A (010)-oriented surface of Ca<sub>2</sub>Y<sub>8</sub>BeAl<sub>11</sub>Ni<sub>2</sub> (Cmmm) was studied in ML-r2SCAN, where its specific surface energy equals 1.0 J/m^2.

Within ML-r2SCAN, a (110)-oriented surface of Ca<sub>2</sub>MgRh<sub>3</sub> (Pca2<sub>1</sub>) is found to have a specific surface energy of 1.2 J/m^2.

Within ML-r2SCAN, the (101) surface of HfFeCo (Imma) is found to have a specific surface energy of 2.6 J/m^2.

Within ML-r2SCAN, a (001)-oriented surface of TbRe<sub>2</sub>Al<sub>10</sub> (Cmcm) is found to have a specific surface energy of 1.6 J/m^2.

Within ML-r2SCAN, a (101)-oriented surface of K<sub>3</sub>Au<sub>5</sub>Ge (Imma) is found to have a specific surface energy of 0.4 J/m^2.

The (30-31) surface of GeHf2 (P6/mmm) was studied in ML-r2SCAN, where its specific surface energy equals 2.0 J/m^2.

Within ML-r2SCAN, a (10-14)-oriented surface of Zr<sub>6</sub>GeN (R-3m) is found to have a specific surface energy of 1.8 J/m^2.

Within ML-r2SCAN, a (1-10)-oriented surface of Zr<sub>2</sub>Sc<sub>4</sub>ZnAu<sub>8</sub>F<sub>3</sub> (P1) is found to have a specific surface energy of 1.1 J/m^2.

Within ML-r2SCAN+U+rVV10, a (10-14)-oriented surface of Al<sub>3</sub>MoO<sub>6</sub> (R-3) is found to have a specific surface energy of 2.0 J/m^2.

Within ML-r2SCAN, a (100)-oriented surface of IrGaCrO<sub>6</sub> (P4<sub>2</sub>nm) is found to have a specific surface energy of 1.5 J/m^2.

Within ML-r2SCAN, the (103) surface of ZrTi3Co4 (P4/mmm) is found to have a specific surface energy of 2.4 J/m^2.

A (110)-oriented surface of Sr<sub>2</sub>PdGeON (P4/nmm) was studied in ML-r2SCAN+rVV10, where its specific surface energy equals 0.9 J/m^2.

A (0001)-oriented surface of NaLiMg<sub>3</sub>S<sub>4</sub> (P3m1) was studied in ML-r2SCAN+rVV10, where its specific surface energy equals 0.5 J/m^2.

Within ML-r2SCAN, a (10-10)-oriented surface of LaZn<sub>2</sub>B (P6<sub>2</sub>22) is found to have a specific surface energy of 1.1 J/m^2.

A (010)-oriented surface of Ba<sub>24</sub>CrMn<sub>5</sub>O<sub>36</sub> (P-1) was studied in ML-r2SCAN, where its specific surface energy equals 0.6 J/m^2.

A (110)-oriented surface of Cu<sub>6</sub>NbO<sub>8</sub> (I422) was studied in ML-r2SCAN, where its specific surface energy equals 0.5 J/m^2.